As1 Ru1 Ta1 [F-43m, no. 216], oxygen-on-arsenic substitution, defect formation energy minimized over growth conditions by ML-r2SCAN with HSE06 band edges (remark: further charges may be stable) -> defect formation enthalpy with the Fermi energy at midgap 5.78 eV
Ca3 La6 O4 S8 [P-4m2, no. 115], oxygen self-interstitial, defect formation energy minimized over growth conditions by ML-r2SCAN with HSE06 band edges (remark: further charges may be stable) -> defect formation enthalpy with the Fermi energy at midgap 1.34 eV
B2 Ni1 O6 Sn1 [R-3, no. 148], nickel monovacancy, defect formation energy minimized over growth conditions by ML-r2SCAN with HSE06 band edges (remark: further charges may be stable) -> defect formation enthalpy with the Fermi energy at midgap 2.11 eV
B2 Ca3 O12 Si3 [Ia-3d, no. 230], calcium monovacancy, defect formation energy minimized over growth conditions by ML-r2SCAN with HSE06 band edges (remark: further charges may be stable) -> defect formation enthalpy with the Fermi energy at midgap 0.44 eV
zirconium nickel tin [F-43m, no. 216], arsenic-on-tin substitution, defect formation energy minimized over growth conditions by ML-r2SCAN with HSE06 band edges (remark: further charges may be stable) -> defect formation enthalpy with the Fermi energy at midgap -0.15 eV
scandium(III) selenide [P-1, no. 2], zirconium-on-scandium substitution, defect formation energy minimized over growth conditions by ML-r2SCAN with HSE06 band edges (remark: further charges may be stable) -> defect formation enthalpy with the Fermi energy at midgap -0.28 eV
K2 La1 O8 P2 Rb1 [P-3m1, no. 164], antisite rubidium on the potassium sublattice, defect formation energy minimized over growth conditions by ML-r2SCAN with HSE06 band edges (remark: further charges may be stable) -> defect formation enthalpy with the Fermi energy at midgap -0.01 eV
β-thorium(IV) chloride, yttrium-on-thorium substitution, defect formation energy minimized over growth conditions by ML-r2SCAN+rVV10 with HSE06 band edges (remark: further charges may be stable) -> defect formation enthalpy with the Fermi energy at midgap 0.07 eV
AgGaS2 [P-4m2], Be on Ga's site by an ML model of the study of a defect (r2SCAN+rVV10, against HSE06's band edges) (remark: further charges may be stable) -> formation energy of the defect with the Fermi level at mid-gap, under growth conditions that favour it 0.12 eV
As2 O9 Zn4 [P2_1/c, no. 14], astatine-on-oxygen substitution, defect formation energy minimized over growth conditions by ML-r2SCAN with HSE06 band edges (remark: further charges may be stable) -> defect formation enthalpy with the Fermi energy at midgap 2.11 eV
Lu3YbO6 [R-3], Au on Lu's site by an ML model of the study of a defect (r2SCAN, against HSE06's band edges, with one trapped carrier's self-interaction removed) (remark: further charges may be stable) -> formation energy of the defect with the Fermi level at mid-gap, under growth conditions that favour it 2.12 eV
Mg2 S1 Te1 [I-42d, no. 122], magnesium self-interstitial, defect formation energy minimized over growth conditions by ML-r2SCAN+rVV10 with HSE06 band edges (remark: further charges may be stable) -> defect formation enthalpy with the Fermi energy at midgap 0.64 eV
Ga2AlCrSe6 [C2/c], Ga on Se's site, in the growth that favours it most by ML-r2SCAN with HSE06 band edges (remark: further charges may be stable) -> defect formation enthalpy with the Fermi energy at midgap 2.38 eV
Cl2 K1 O4 Sb3 [Amm2, no. 38], oxygen monovacancy, defect formation energy minimized over growth conditions by ML-r2SCAN with HSE06 band edges (remark: further charges may be stable) -> defect formation enthalpy with the Fermi energy at midgap 1.10 eV
Ga1 In7 P8 [F-43m, no. 216], gold interstitial defect by an ML model of the study of a defect (r2SCAN+rVV10, against HSE06's band edges) (remark: further charges may be stable) -> formation energy of the defect with the Fermi level at mid-gap, under growth conditions that favour it 1.63 eV
Ag2 Mg1 O12 P4 [I-4, no. 82], silver monovacancy, defect formation energy minimized over growth conditions by ML-r2SCAN with HSE06 band edges (remark: further charges may be stable) -> defect formation enthalpy with the Fermi energy at midgap -0.54 eV